Estimates for ideal, clean interfaces

We ran ML-estimated r²SCAN+rVV10 on I4/mmm BaO2(001) on P-3m1 MgO2H2(0001) and found that its work of interfacial separation is 0.5 J/m2.
We ran ML-estimated r²SCAN+rVV10 on Ta$_2$B(211) [I4/mcm] deposited on Cu$_2$GeTe$_3$(010) [Imm2] and found that its work of interfacial separation is 2.3 J/m2.
We ran ML-estimated r²SCAN+rVV10 on FeP$_2$(101) [Pnnm] deposited on SrGeTeO$_6$(11-20) [P312] and found that its work of interfacial separation is 2 J/m2.
When Cu(100) [Fm-3m] deposited on HfN(100) [Fm-3m] is calculated with ML-estimated r²SCAN+rVV10, the work of interfacial separation is 2.5 J/m2.
When P-3m1 CaZn2As2(0001) on P21/m V2O5(001) is calculated with ML-estimated r²SCAN+rVV10, the work of interfacial separation is 0.6 J/m2.
When LiTl(110) [Pm-3m] deposited on PtCoO$_2$(01-12) [R-3m] is calculated with ML-estimated r²SCAN+rVV10, the work of interfacial separation is 2.3 J/m2.
When Ti$_2$GaN(0001) [P6$_3$/mmc] deposited on KBr(100) [Fm-3m] is calculated with ML-estimated r²SCAN+rVV10 (remark: this method failed a lab check: work of separation), the work of interfacial separation is 0.5 J/m2.
When P63/mmc Sr(10-10) on P-3m1 Li2CeP2(0001) is calculated with ML-estimated r²SCAN+rVV10 (remark: this method failed a lab check: work of separation), the work of interfacial separation is 1.3 J/m2.
We ran ML-estimated r²SCAN+rVV10 on Ba$_4$Ta$_2$O$_9$(10-10) [P6$_3$/m] deposited on NbFeSb(110) [F-43m] and found that its work of interfacial separation is 0.8 J/m2.
When Imm2 Cu2SnTe3(010) on Pm-3m TbMg(100) is calculated with ML-estimated r²SCAN+rVV10, the work of interfacial separation is 2.5 J/m2.
We ran ML-estimated r²SCAN+rVV10 on P6/mmm YCu5(0001) on F-43m InP(100) (remark: this method failed a lab check: work of separation) and found that its work of interfacial separation is 2.6 J/m2.
When NiSb(10-11) [P6$_3$/mmc] deposited on Na$_2$PtO$_2$(011) [Immm] is calculated with ML-estimated r²SCAN+rVV10 (remark: this method failed a lab check: work of separation), the work of interfacial separation is 0.9 J/m2.